KBa2Pt8 (space group P3, trigonal) by ML-DFT-r2SCAN => ħω_p 2.86 eV
Ca2Pt3Zn (space group P31m) by ML-DFT-r2SCAN => ħω_p 3.88 eV